Properties predicted by machine learning (not calculations):

[ML-HSE06 with spin–orbit coupling] In0.5Ga0.5As/In0.1875Ga0.8125As0.875Sb0.125 on InP(001): predicted Eg(first layer) = 0.65 eV
[ML-r2SCAN meta-GGA] Sc4Hf4C7 (space group P2/m): imaginary part of the dielectric constant due to interband transitions at 0.5 eV = 30.5
[ML-r²SCAN+rVV10] SrSnAs (space group P4/nmm): resistivity–mean free path product (ρλ) = 26.5 ×10⁻¹⁶ Ω m²
[ML-r2SCAN meta-GGA] rhombohedral TaLi₂SbO₆ (space group R3): elastic anisotropy index Aᵁ = 0.108
[ML-r2SCAN meta-GGA] orthorhombic Au₄CaGe₂ (space group Cmmm): Fermi-level density of states = 0.306 per eV per atom
[ML-r2SCAN meta-GGA] Sc2Mn3Ga (space group C2): net spin moment = 0.001 Bohr magnetons per atom
[ML-r²SCAN+rVV10] orthorhombic AlNaFr₂Sb₂ (space group Ibam): energy spacing of the two uppermost valence bands = 0.072 eV
[ML-r²SCAN+U] hexagonal Bi₂Sc₂FeS₆As (space group P6₃mc): ρ_calc = 4.97 g/cm³
[ML-r2SCAN meta-GGA] tetragonal AuTm₂ (space group I4/mcm): bulk modulus of elasticity = 76 GPa
[ML-r2SCAN meta-GGA] monoclinic Mg₆Na₄Rb₂Se₃O₆ (space group P2₁/c), at 300 K: lattice thermal conductivity along the c axis = 0.94 W/m-K
[ML-r2SCAN meta-GGA] Sr3Pt4Ge6 (space group P21/m): elastic stiffness constant C33 = 147 GPa
[ML-r2SCAN meta-GGA] MnGe (space group P213): absolute DOS spin polarization at EF = 1.1 %
[ML-r2SCAN meta-GGA] tetragonal Pt₃ZrHf₂ (space group P4/mmm): average sound speed v_avg = 1.93 km/s
[ML-r²SCAN+U] cubic Ag₃Fe₇BaF₂₂ (space group Pa-3): phonon contribution to the Helmholtz free energy (T = 1000 K) = -320 meV/atom
[ML-r2SCAN meta-GGA] orthorhombic Na₂BS₃H (space group Pnma): IIR of the strongest band = 648 km/mol
[ML-r²SCAN shifted to the HSE06 gap] YScN2 (space group P4/mmm): n⊥c (λ = 589 nm) = 3.32